# Machine-learning estimates

Task: estimate the ML model of a dielectric-dependent hybrid+SOC result for a PbZrO3/PbZrO3 heterostructure, pseudomorphic on BaSnO3(001) (remark: this method failed a lab check).
Answer: valence band offset ΔEv (positive if lower in the second layer) 0.03 eV

Task: estimate the ML model of a dielectric-dependent hybrid+SOC result for K0.5Ag0.5NbO3/YGaO3 on SrTiO3(001) (remark: this method failed a lab check).
Answer: valence band offset ΔEv (positive if lower in YGaO3) 0.73 eV

Q: What does an ML model of a dielectric-dependent hybrid+SOC give for a La0.5Y0.5Al0.5In0.5O3/NaSbO3 heterostructure, pseudomorphic on Ba0.5Sr0.5TiO3(001) (remark: this method failed a lab check)?
A: The valence band offset ΔEv (positive if lower in NaSbO3) is 0.46 eV.

Task: estimate the ML model of a dielectric-dependent hybrid+SOC result for a PbZr0.5Hf0.5O3/Na0.5Ag0.5TaO3 heterostructure, pseudomorphic on BaSnO3(001) (remark: this method failed a lab check).
Answer: valence band offset ΔEv (positive if lower in Na0.5Ag0.5TaO3) 0.37 eV

Task: estimate the ML model of a dielectric-dependent hybrid+SOC result for a KTa0.5Nb0.5O3/AgSbO3 heterostructure, pseudomorphic on SrZrO3(001) (remark: this method failed a lab check).
Answer: valence band offset ΔEv (positive if lower in AgSbO3) -0.43 eV

Task: estimate the ML model of a dielectric-dependent hybrid+SOC result for a BiScO3/Ba0.5Pb0.5ZrO3 heterostructure, pseudomorphic on PrScO3(001) (remark: this method failed a lab check).
Answer: valence band offset ΔEv (positive if lower in Ba0.5Pb0.5ZrO3) 0.18 eV

Task: estimate the ML model of a dielectric-dependent hybrid+SOC result for β-Al0.5Ga1.5O3/β-Al1.25In0.5Ga0.25O3 on β-Ga2O3(001) (remark: this method failed a lab check).
Answer: valence band offset ΔEv (positive if lower in β-Al1.25In0.5Ga0.25O3) 0.12 eV

Task: estimate the ML model of a dielectric-dependent hybrid+SOC result for a β-Al0.75In0.5Ga0.75O3/β-Al0.75In0.25GaO3 heterostructure, pseudomorphic on β-In0.25Ga1.75O3(010) (remark: this method failed a lab check).
Answer: valence band offset ΔEv (positive if lower in β-Al0.75In0.25GaO3) -0.01 eV

Q: What does an ML model of a dielectric-dependent hybrid+SOC give for a CaZrO3/BaSn0.25Ti0.75O3 heterostructure, pseudomorphic on YInO3(001) (remark: this method failed a lab check)?
A: The valence band offset ΔEv (positive if lower in BaSn0.25Ti0.75O3) is -0.51 eV.

Q: What does an ML model of a dielectric-dependent hybrid+SOC give for a β-Al0.5In0.25Ga1.25O3/β-Al0.5In0.5GaO3 heterostructure, pseudomorphic on β-AlIn0.5Ga0.5O3(−201) (remark: this method failed a lab check)?
A: The valence band offset ΔEv (positive if lower in β-Al0.5In0.5GaO3) is -0.21 eV.

Task: estimate the ML model of a dielectric-dependent hybrid+SOC result for Ba0.5Pb0.5HfO3/LaScO3 on SrSnO3(001) (remark: this method failed a lab check).
Answer: valence band offset ΔEv (positive if lower in LaScO3) 0.50 eV

Task: estimate the ML model of a dielectric-dependent hybrid+SOC result for a KNbO3/PbSn0.5Ti0.5O3 heterostructure, pseudomorphic on KTaO3(001) (remark: this method failed a lab check).
Answer: valence band offset ΔEv (positive if lower in PbSn0.5Ti0.5O3) -0.75 eV

Q: What does an ML model of a dielectric-dependent hybrid+SOC give for a Sr0.5Pb0.5TiO3/K0.5Ag0.5Ta0.25Nb0.75O3 heterostructure, pseudomorphic on KNbO3(001) (remark: this method failed a lab check)?
A: The valence band offset ΔEv (positive if lower in K0.5Ag0.5Ta0.25Nb0.75O3) is 0.65 eV.

Q: What does an ML model of a dielectric-dependent hybrid+SOC give for a NaTaO3/BaZr0.5Ge0.5O3 heterostructure, pseudomorphic on GdScO3(001) (remark: this method failed a lab check)?
A: The valence band offset ΔEv (positive if lower in BaZr0.5Ge0.5O3) is 0.08 eV.

Q: What does an ML model of a dielectric-dependent hybrid+SOC give for a β-InGaO3/β-(Al0.375Ga0.625)2O3 heterostructure, pseudomorphic on β-Ga2O3(001) (remark: this method failed a lab check)?
A: The valence band offset ΔEv (positive if lower in β-Al0.75Ga1.25O3) is 0.38 eV.

Task: estimate the ML model of a dielectric-dependent hybrid+SOC result for a β-(In0.125Ga0.875)2O3/β-(Al0.75Ga0.25)2O3 heterostructure, pseudomorphic on β-Al0.5Ga1.5O3(001) (remark: this method failed a lab check).
Answer: valence band offset ΔEv (positive if lower in β-Al1.5Ga0.5O3) 0.34 eV